formula  space group  system  functional  remark  result
Mg2V2O7  P2_1/c  H interstitial defect, optimal growth conditions for forming the defect  ML-r²SCAN with HSE06 band edges  further charges may be stable  energy of defect formation with the Fermi level at the gap centre 0.13 eV
Cu2GeSi  P2_1/c  -  ML-r2SCAN  -  predicted band-gap energy 0.00 eV
Cu2SrSiSe4  I-42m  -  ML-r2SCAN  -  static ε_r 11.9
Ba3SmInS6  R-3c  -  ML-r²SCAN+rVV10  -  hole mass 2.01 m₀
λ-LaBO3(011)/tetragonal CuInSe2(101) interface  -  -  ML-r²SCAN+rVV10  this method failed a lab check  interface separation energy 0.59 J/m2
MgGeN2  I-42d  Al replacing Ge  ML-HSE06  further charges may be stable  (0/-1) level relative to the valence band maximum 0.62 eV
LaNb3O9  P2_1/m  -  ML-r2SCAN  -  m_e* 1.15 m₀
SrAg2Te2  P-3m1  -  ML-r²SCAN+rVV10  -  hole mass 0.53 m₀
interface of BaSnO3 with PbHfxGe1−xO3 (x = 0.5) on BaSnO3(001)  -  -  an ML model of a dielectric-dependent hybrid with spin–orbit coupling  this method failed a lab check  conduction band step from BaSnO3 to PbHf0.5Ge0.5O3 1.46 eV
Cs2Rb2AgSb2  Cm  -  ML-r2SCAN  without LO-TO splitting  highest optical phonon frequency at Γ 181 cm⁻¹
AgOs(WO4)2  C2/m  -  ML-HSE06  -  predicted band-gap energy 1.08 eV
a-PSiOx (P:Si = 59:41)  -  -  ML-r²SCAN with HSE06's shift  a learned potential made the glass; this method failed a lab check  predicted E_g (Tauc) 7.57 eV
C14H17NO  P-1  -  ML-r²SCAN+rVV10  -  hole mass 9.2 m₀
(0 1 -3)-oriented CuZn2WO6 surface  P1  -  ML-r2SCAN  -  VBM depth below vacuum 6.56 eV
(0 0 1)-oriented CaGaNbO5 surface  C2/c  from the bulk band edges  ML-HSE06  -  VBM depth below vacuum 7.85 eV
GaTiF5  C2/c  -  ML-r²SCAN+U  -  m_e* 9.3 m₀